film of R3m BaTiO₃(112̄0) on I4₁/a BaMoO₄(001) by ML-r2SCAN+rVV10 with HSE06 band edges → valence band offset ΔE_v (positive if lower in BaMoO₄) 1.3 eV
Ca₄Bi₂O₉ (P3̄c1), (0001) surface, from the bulk band edges by ML-HSE06 → ionization potential 5.3 eV
Rb₅OsO₆ (C2/m), v_Rb migration, ion charge: 2, path: the easiest by ML-r2SCAN+rVV10 on a learned potential's paths → diffusion energy barrier 0.5 eV
Ir (P6₃/mmc), dilute Ba impurity by ML-r2SCAN → enthalpy of solution from the pure element 5.4 eV